AgGaTe₂ (silver gallium telluride) [P2₁/c, No. 14]; ML-HSE06; predicted direct band gap with SOC 1.1 eV
W₂U₁₁Li₈Na₂O₄₄ [P-1, No. 2]; ML-r2SCAN; predicted direct band gap with SOC 1.5 eV
CsAgThCl₆ (cesium silver thorium chloride) [P-31c, No. 163]; ML-HSE06; predicted direct band gap with SOC 5.2 eV
SeRuF₆ [R-3, No. 148]; ML-HSE06; predicted direct band gap with SOC 2.4 eV
In₂Tl₃TiScO₈ [P1, No. 1]; ML-HSE06; predicted direct band gap with SOC 2.9 eV
Sr4Po3S [Pmmm]; ML-HSE06; predicted direct band gap with SOC 1.4 eV
Tl3YBr6 [P21/c]; ML-r2SCAN+rVV10; predicted direct band gap with SOC 3.5 eV
Sc₂VO₈P [I-4m2, No. 119]; ML-GW (G₀W₀@r2SCAN); predicted direct band gap with SOC 5.4 eV
Ga₂Tl₄Na₃K₃I₁₂ [P-1, No. 2]; ML-r2SCAN+rVV10; predicted direct band gap with SOC 2.4 eV
Ca₆N₂Te₃ [I4/mmm, No. 139]; ML-HSE06; predicted direct band gap with SOC 1.9 eV
CsMoReO₇ (cesium molybdenum rhenium oxide) [Cc, No. 9]; ML-GW (G₀W₀@r2SCAN); predicted direct band gap with SOC 5.1 eV
ordered MgTe₀.₅S₀.₅ [R3m, No. 160]; ML-r2SCAN+rVV10; predicted direct band gap with SOC 1.8 eV
CaHfB₂O₆ [R-3, No. 148]; ML-HSE06; predicted direct band gap with SOC 7.0 eV
YScTe3 [Pnma]; ML-HSE06; predicted direct band gap with SOC 1.1 eV
EuSb5O12 [R-3m]; ML-GW (G₀W₀@r2SCAN); predicted direct band gap with SOC 2.4 eV
TlBi₃O₁₂Se₂ [P-3m1, No. 164]; ML-HSE06; predicted direct band gap with SOC 3.1 eV
Tl2AgCrCl6 [Fm-3m]; ML-GW (G₀W₀@r2SCAN); predicted direct band gap with SOC 3.3 eV
YCaS₂Cl [Cc, No. 9]; ML-r2SCAN+rVV10; predicted direct band gap with SOC 3.0 eV
AuCs₂BrF₈ [Immm, No. 71]; ML-r2SCAN; predicted direct band gap with SOC 2.6 eV
K₂BiNpO₆ (potassium bismuth neptunium oxide) [R3m, No. 160]; ML-HSE06; predicted direct band gap with SOC 1.9 eV
ThGa6AgGe3PO16 [P212121]; ML-HSE06; predicted direct band gap with SOC 3.4 eV
C13H9N2Sb3ReV [P-1]; ML-HSE06; predicted direct band gap with SOC 1.9 eV
K₃TlBr₆ (potassium thallium bromide) [P2₁/c, No. 14]; ML-r2SCAN+rVV10; predicted direct band gap with SOC 2.2 eV
Cs2TlInBr6 [Fm-3m]; ML-HSE06; predicted direct band gap with SOC 2.7 eV
SnS₂O₆ [P2₁/c, No. 14]; ML-GW (G₀W₀@r2SCAN); predicted direct band gap with SOC 5.8 eV
Cs₃Cu₂Br₅ (cesium copper bromide) [Pnma, No. 62]; ML-r2SCAN+rVV10; predicted direct band gap with SOC 2.6 eV
Rb₄ThO₄ (rubidium thorium oxide) [C2/m, No. 12]; ML-r2SCAN; predicted direct band gap with SOC 1.6 eV
NaAlW₂O₈ (sodium aluminum tungsten oxide) [P-3m1, No. 164]; ML-HSE06; predicted direct band gap with SOC 6.3 eV
NaGeIO₆ [P312, No. 149]; ML-r2SCAN; predicted direct band gap with SOC 3.5 eV
ScY₂AcK₂Se₇ [C2/m, No. 12]; ML-r2SCAN+rVV10; predicted direct band gap with SOC 2.3 eV
K2NaI3 [Immm]; ML-HSE06; predicted direct band gap with SOC 4.5 eV
RbKHfO3 [Cmcm]; ML-HSE06; predicted direct band gap with SOC 5.1 eV